LiCuF3 [Pnma] by ML-DFT (r2SCAN) => hole mass 9.3 m_0
Ba6Y2Al4O15 [P2/c] by ML-DFT (r2SCAN) => hole mass 7.1 m_0
HfSn3F12 [P-1] by ML-DFT (r2SCAN) => hole mass 3.04 m_0
triclinic Au₂PbThCs₄O₉ [P-1, triclinic] by ML-DFT (r2SCAN) => hole mass 4.1 m_0
monoclinic P₃H₂CsN₅O₅ [C2/c, monoclinic] by ML-r2SCAN+rVV10 => hole mass 10.9 m_0
tetragonal TlFr₄F₅ [I4, tetragonal] by ML-DFT (r2SCAN) => hole mass 2.05 m_0
orthorhombic AlLu₃O₆ [Cmc2₁, orthorhombic] by ML-r2SCAN+rVV10, averaged at 300 K => average hole effective mass 2.08 m_0
monoclinic C₂₀H₁₂F₄N₂ [P2₁/c, monoclinic] by ML-r2SCAN+rVV10 => hole mass 6.1 m_0